The numbers that follow are not calculations or measurements: all are machine-learned estimates of what the specified method would give. Some random noise has been added.

The short answer is that the estimated r2SCAN segregation energy (final minus initial energy as the dopant leaves the semiconductor interior for the best interface site) for an interface between LaGe and Si(110) containing one S atom in an interstitial position (remark: an idealized interface) is -3.10 eV.
At the estimated r2SCAN+rVV10 level, the work of separation (relaxed, with the impurity staying on whichever surface gives the lower energy) for Rh(111) on rutile-type OsO2(101) with 1.0e15 Ti atoms per square centimetre between them (remark: this method has passed no lab check, and failed one on pairs that react) is 4.8 J/m².
[estimated r2SCAN] The segregation energy (energy change on moving the dopant from inside the semiconductor to its most stable interface site) for Hf5Si3 on Si(111) with a single Ag interstitial at the interface (remark: an idealized interface) is -1.6 eV.
For a single Sb atom replacing Si placed at the Ru2Si-on-SiGe(001) interface (remark: an idealized interface), the segregation energy per atom (most stable interface position minus a position inside the semiconductor) at the estimated r2SCAN level of theory is -1.01 eV.
Entry for a vacancy whose nearest neighbours include one Al and one P in Si (remark: all defects neutral): estimated HSE06 total vacancy-dopant binding energy = 3.3 eV.
Going by estimated r2SCAN, the dopant segregation energy (positive if the dopant prefers the semiconductor interior to every interface site) for one W atom in an interstitial position at an interface site in the Er5Si3 (Mn5Si3 type)/Si(111) stack (remark: an idealized interface) should be -1.9 eV.
Method: estimated r2SCAN; property: work of adhesion (energy per area to part the interface into relaxed surfaces, leaving the impurity where the energy is lower); structure: Bi(0001) on monoclinic tungsten trioxide-type WO3(001) with O at a coverage of 1.17 ML where the two meet (remark: not checked against measurements); value: about 0.11 J/m².
For a single H interstitial located at the SiGe(001)/NbIr (relaxed from COD 2310164) boundary (remark: an idealized interface), the segregation energy (dopant energy at the best interface site minus that inside the semiconductor) expected from estimated r2SCAN is -1.8 eV.
Note that the estimated r2SCAN relaxed interfacial work of separation for rutile-type GeO2(101) coated with Pt(111), with 7.6 atoms/nm² of B at the boundary (remark: not checked against measurements) is 1.4 J/m2.
What does estimated HSE06 give for the complex binding energy (sum of the two neutral formation energies minus that of the neutral pair) of a complex of a single La atom replacing In and a single Mn interstitial at nearest-neighbour separation in InGaZnO4? 1.0 eV.
As for the nearest-neighbour configuration of the Sb-on-S substitution and one Si atom in place of a host W atom in bulk 2H-WS2, the defect-pair binding energy (all species neutral, positive for attraction) with estimated HSE06 comes out at 0.69 eV.
